Crystal  Space group  System  Functional  Remark  Result
monoclinic Ba₁₈Mg₄In₃AsSe₂₄  P2₁/c  -  ML-G0W0 with spin-orbit coupling  -  estimated bandgap energy 2.14 eV
hexagonal LiPdSb  P-62m  Li and Pd on each other's sites, charge: 0  ML-r2SCAN  -  antisite pair formation energy (nearby sites) 0.61 eV
WRh3 on AlSb(110)  -  -  ML-r2SCAN  -  interfacial energy γ 0.14 J/m²
monoclinic Ge₂TeS₂  Cc  -  ML-r²SCAN and r²SCAN+rVV10  -  εs 8.9
cubic Ni₃In  Pm-3m  -  ML-r2SCAN  -  intrinsic resistivity at 300 K 10.8 micro-ohm cm
PtGe₂/4H-SiC(000-1) interface  -  -  ML-r2SCAN  -  interfacial energy γ 1.35 J/m²
cubic Hf₃Cu  Pm-3m  -  ML-r2SCAN  -  intrinsic resistivity at 300 K 54 micro-ohm cm
Ti11Al6Ga6W13C12  P3m1  -  ML-r2SCAN  -  rigidity modulus 124 GPa
rhombohedral Ca₂TiNbO₆  R-3  -  ML-r²SCAN+rVV10  -  bulk modulus K 183 GPa
orthorhombic CaAs₂O₄  Pbcm  vacant O site, at the chemical potential limit most favorable to the defect  ML-r²SCAN with HSE06 band edges  further charges may be stable  defect formation energy at mid-gap 1.69 eV
tetragonal GaGe₂Si₄As  I-4  neutral vacant As site, As-rich growth conditions  ML-r2SCAN  -  formation energy 3.78 eV
tetragonal TiPd₆Au  P4/mmm  -  ML-r2SCAN  -  intrinsic resistivity at 300 K 15.6 micro-ohm cm
monoclinic NaNd₂FeO₆ (0 0 1)  Cm  from the bulk band edges  ML-HSE06  4f levels left out  E_vac − E_VBM 5.15 eV
TiAl3 on α-Ga2O3(0001)  -  -  ML-r²SCAN with HSE06 band edges  this method failed a lab check  n-SBH -0.08 eV
As₂₀Ge₁₄Si₉Te₅₇ glass  -  -  ML-HSE06  a learned potential made the glass  estimated band gap excluding tail states 1.42 eV
monoclinic Rb₂Li₂PaTe₄  C2/m  -  ML-r²SCAN+rVV10  -  conduction-band effective mass 8.4 m₀
yttrium in palladium at 550 K  -  -  ML-r2SCAN  -  Gibbs energy of GB segregation -0.45 eV
Mo3W10C13  R-3m  -  ML-r2SCAN  -  bulk modulus K 367 GPa
Al3BO6  P-1  (110) surface  ML-r2SCAN  -  E_vac − E_VBM 7.13 eV
Al2In4Cu2SnO5  P2/m  -  ML-r2SCAN  -  formation energy from the elements -1.56 eV atom⁻¹
α-W  -  dilute Sn solute  ML-r2SCAN  -  solution energy referenced to the solute's elemental chemical potential 1.84 eV
MnZr3O8  P1  -  ML-r2SCAN  -  hole mass 4.8 m₀
tetragonal MgZn₂Ga₆  I-4m2  -  ML-r2SCAN  -  estimated bandgap energy 0.00 eV
AlAs0.8125P0.1875/Si0.9375Ge0.0625 on ZnS0.75Te0.25(110)  -  -  ML-HSE06 + spin-orbit coupling  this method failed a lab check  barrier height for electrons going from AlAs₀.₈₁₂₅P₀.₁₈₇₅ to Si₀.₉₃₇₅Ge₀.₀₆₂₅ -0.11 eV